YS [#164], yttrium vacancy hopping, path: the easiest by ML-r2SCAN+rVV10 on a learned potential's paths => migration barrier 1.63 eV